formula & symmetry & method & remark & estimated band gap with spin-orbit coupling [eV] \\
\hline
hexagonal Co1 Na5 O7 Po1 Te1 Zn2 & P$\bar{6}$m2, hexagonal & ML-HSE06 & - & 1.83 \\
orthorhombic Sb2 Zn1 & Pnnm, orthorhombic & ML-r2SCAN & - & 0.15 \\
rhombohedral N2 O1 Ta2 Te1 & R$\bar{3}$m, rhombohedral & ML-HSE06 & - & 0.05 \\
Rb3Pr3PuO8 & R3m & ML-r2SCAN & 4f levels left out & 1.26 \\
rhombohedral Fe1 H6 Li3 Na1 & R$\bar{3}$m, rhombohedral & ML-HSE06 & - & 3.64 \\
trigonal Ag6 Br1 Cl5 & P3m1, trigonal & ML-HSE06 & - & 2.30 \\
orthorhombic B2 Cl6 F8 Ga1 Np24 Rb31 & Cmm2, orthorhombic & ML-HSE06 & - & 0.29 \\
La2MgTe4 & I-42d & ML-HSE06 & - & 1.48 \\
PdCSeO6 & P-31c & ML-r2SCAN & - & 1.19 \\
rhombohedral Cl8 Cs1 Gd1 Zn2 & R$\bar{3}$, rhombohedral & ML-HSE06 & - & 5.45 \\
cubic Nb2 O5 & Fm$\bar{3}$m, cubic & ML-HSEsol & - & 3.59 \\
trigonal Hf1 S6 Sr1 Te1 & P312, trigonal & ML-PBE0 & - & 2.01 \\
La2AuCu4Ge3 & P-4m2 & ML-r2SCAN & - & 0.00 \\
monoclinic Au7 Bi4 Cs2 Rb2 & C2/m, monoclinic & ML-r2SCAN+rVV10 & - & 0.01 \\
BiSb(PO4)2 & Pm & ML-HSE06 & - & 4.37 \\
orthorhombic Cl5 K1 Pb1 Tl2 & Cmc2$_1$, orthorhombic & ML-r2SCAN+rVV10 & - & 2.66 \\
orthorhombic Cr1 O4 Sr1 & Pnma, orthorhombic & ML-r2SCAN & - & 2.97 \\
orthorhombic Ac1 Mg2 N4 Nb1 & Pmn2$_1$, orthorhombic & ML-HSE06 & - & 3.30 \\
hexagonal In3 Sr1 & P6$_3$/mmc, hexagonal & ML-r2SCAN & - & 0.00 \\
CsCl-type PrZn & - & ML-r2SCAN & 4f levels left out & 0.00 \\
hexagonal As1 Ba1 Li1 & P6$_3$/mmc, hexagonal & ML-HSEsol & - & 1.35 \\
MgNb2CuAg2 & Cm & ML-r2SCAN & - & 0.00 \\
orthorhombic Cu2 Sb2 Ti4 Y4 Zn3 & Imm2, orthorhombic & ML-r2SCAN & - & 0.00 \\
orthorhombic As1 Ba2 Bi1 Se5 & Cmc2$_1$, orthorhombic & ML-r2SCAN+rVV10 & - & 0.56 \\
orthorhombic Au5 Ca3 Ni1 Sc2 & Fmmm, orthorhombic & ML-r2SCAN & - & 0.00 \\
monoclinic C2 P2 S2 Sr1 & C2/c, monoclinic & ML-GW (G0W0@r2SCAN) & - & 4.39 \\
hexagonal Ru1 Zn3 & P6$_3$/mmc, hexagonal & ML-r2SCAN & - & 0.00 \\
orthorhombic B8 Pt1 Ta7 & Pmmm, orthorhombic & ML-HSE06 & - & 0.00 \\
triclinic Ni1 Rh1 Se6 & P$\bar{1}$, triclinic & ML-r2SCAN & - & 0.00 \\
Li4NBr & R-3m & ML-HSE06 & - & 2.83 \\
orthorhombic Ca3 N4 W1 & Pmn2$_1$, orthorhombic & ML-r2SCANh & - & 3.77 \\
hexagonal Ni4 Si2 Zr3 & P$\bar{6}$2m, hexagonal & ML-r2SCAN & - & 0.00 \\